Estimated by a model fitted to DFT

ML-r²SCAN+rVV10 run on cubic VN (100) covered by trigonal Ag₂F (10-10) finished: W_sep = 1.9 J/m2
ML-r²SCAN+rVV10 run on tetragonal Na₂HgO₂ (001) covered by cubic ZrN (100) (remark: this method failed a lab check: work of separation) finished: W_sep = 2.9 J/m2
ML-r²SCAN+rVV10 run on spinel MgIn₂S₄ (100) covered by marcasite-type CuSe₂ (010) (remark: this method failed a lab check: work of separation) finished: W_sep = 0.2 J/m2
ML-r²SCAN+rVV10 run on Sr (111) bonded to Mg-terminated aluminium diboride-type MgB₂ (0001) (remark: this method has passed no lab check, and failed one on pairs that react) finished: W_sep = 1.1 J/m2
ML-r²SCAN+rVV10 run on P4/nmm LiOH(001) on Ibam Ba2ZnBi2(010) finished: W_sep = 0.5 J/m2
ML-r²SCAN+rVV10 run on rock-salt InTe (111) covered by cubic TiRu (110) finished: W_sep = 2.2 J/m2
ML-r²SCAN+rVV10 run on pyrite-type RuTe₂ (100) covered by bcc Mo (110) (remark: this method failed a lab check: work of separation) finished: W_sep = 2.5 J/m2
ML-r²SCAN+rVV10 run on hexagonal Ru (0001) covered by hexagonal Be (0001) finished: W_sep = 4.8 J/m2
ML-r²SCAN+rVV10 run on cubic Rb₂SnCl₆ (100) covered by B20 PdGa (100) (remark: this method failed a lab check: work of separation) finished: W_sep = 0.3 J/m2
ML-r²SCAN+rVV10 run on Pnma NiSi(001) on R-3m RbErO2(10-14) (remark: this method failed a lab check: work of separation) finished: W_sep = 1.4 J/m2
ML-r²SCAN+rVV10 run on Pm-3m LiTl(100) on Fm-3m Ni(100) finished: W_sep = 2.7 J/m2
ML-r²SCAN+rVV10 run on orthorhombic Sr₂Ge (001) covered by tetragonal TiGa₃ (001) (remark: this method failed a lab check: work of separation) finished: W_sep = 1.4 J/m2
ML-r²SCAN+rVV10 run on orthorhombic PbO (100) covered by rhombohedral Bi (01-12) (remark: this method failed a lab check: work of separation) finished: W_sep = 0.3 J/m2
ML-r²SCAN+rVV10 run on hexagonal Ru (0001) covered by α-V₂C (110) finished: W_sep = 5.4 J/m2
ML-r²SCAN+rVV10 run on Re (0001) bonded to Y-terminated aluminium diboride-type YB₂ (0001) (remark: this method has passed no lab check, and failed one on pairs that react) finished: W_sep = 3.4 J/m2
ML-r²SCAN+rVV10 run on rhombohedral RbHoO₂ (0001) covered by cubic PbS (100) finished: W_sep = 0.3 J/m2